Machine-learning estimates, not calculations

## C2/m Hf2Te(100) on Fm-3m YH2(110)
estimated r2SCAN+rVV10 results
work of separation: 1.48 J/m^2

## film of Ir(111) on Li2Te(111)
estimated r2SCAN+rVV10 results
remark: this method failed a lab check: work of separation
work of separation: 1.19 J/m^2

## film of YGe3(010) on Cu2ZnSnS4(001)
estimated r2SCAN+rVV10 results
remark: this method failed a lab check: work of separation
work of separation: 2.67 J/m^2

## film of cubic C(111) on NaYS2(0001)
estimated r2SCAN+rVV10 results
work of separation: 0.58 J/m^2

## C2/m NbAs2(001) on R-3c Al2O3(01-12)
estimated r2SCAN+rVV10 results
remark: this method failed a lab check: work of separation
work of separation: 1.82 J/m^2

## film of InSb(110) on RbNdO2(10-14)
estimated r2SCAN+rVV10 results
work of separation: 0.48 J/m^2

## film of trigonal Pr2O3(0001) on CdBr2(0001)
estimated r2SCAN+rVV10 results
work of separation: 0.48 J/m^2

## I4/mcm TiSb2(101) on Cmcm TaB(010)
estimated r2SCAN+rVV10 results
work of separation: 3.59 J/m^2

## film of Ta2C(0001) on ScB12(111)
estimated r2SCAN+rVV10 results
work of separation: 8.16 J/m^2

## film of Ni3Ge(110) on TiGe2(010)
estimated r2SCAN+rVV10 results
work of separation: 3.78 J/m^2

## film of ScSb(100) on AlAs(110)
estimated r2SCAN+rVV10 results
remark: this method failed a lab check: work of separation
work of separation: 0.57 J/m^2

## Ni(111) on ZnO(11−20) (wurtzite structure)
estimated r2SCAN+rVV10 results
remark: this method failed a lab check: a work of adhesion's change between two substrates
work of separation: 1.78 J/m^2

## Pnnm NiSb2(010) on I-42d AgGaS2(110)
estimated r2SCAN+rVV10 results
remark: this method failed a lab check: work of separation
work of separation: 0.7 J/m^2

## film of Cu(100) on CuAu3(100)
estimated r2SCAN+rVV10 results
work of separation: 3.24 J/m^2

## film of YNi2(100) on NiSb(10-10)
estimated r2SCAN+rVV10 results
work of separation: 2.61 J/m^2

## film of CaZn2As2(10-11) on SrHfO3(010)
estimated r2SCAN+rVV10 results
work of separation: 1.11 J/m^2

## film of PtSi(011) on TbAs(100)
estimated r2SCAN+rVV10 results
work of separation: 1.47 J/m^2

## Cmcm ScSi(111) on P63/mmc Tm(0001)
estimated r2SCAN+rVV10 results
work of separation: 2.49 J/m^2

## film of LaInO3(110) on LaBO3(011)
estimated r2SCAN+rVV10 results
work of separation: 1.45 J/m^2

## film of AlB2(0001) on Th(100)
estimated r2SCAN+rVV10 results
work of separation: 3.8 J/m^2

## film of LaRh(001) on TiB(001)
estimated r2SCAN+rVV10 results
work of separation: 3.09 J/m^2

## film of SrHg(110) on RuSi(110)
estimated r2SCAN+rVV10 results
remark: this method failed a lab check: work of separation
work of separation: 2.21 J/m^2

## film of Zn(0001) on KBrO3(11-20)
estimated r2SCAN+rVV10 results
remark: this method failed a lab check: work of separation
work of separation: 0.61 J/m^2

## film of YPt3(100) on WSe2(0001)
estimated r2SCAN+rVV10 results
remark: this method failed a lab check: work of separation
work of separation: 1.17 J/m^2